formula & method & remark & result \\
\hline
In$_{0.375}$Al$_{0.625}$P/GaAs$_{0.875}$P$_{0.125}$ heterojunction, coherently strained to (001)-oriented AlAs & ML-HSE06 + spin-orbit coupling & this method failed a lab check & VBO (In$_{0.375}$Al$_{0.625}$P relative to GaAs$_{0.875}$P$_{0.125}$) -0.76 eV \\
CdSe/Hg0.6875Mg0.3125S0.6875Se0.3125 on InP(001) & ML-HSE06 + spin-orbit coupling & this method failed a lab check & VBO (CdSe relative to Hg$_{0.6875}$Mg$_{0.3125}$S$_{0.6875}$Se$_{0.3125}$) 0.18 eV \\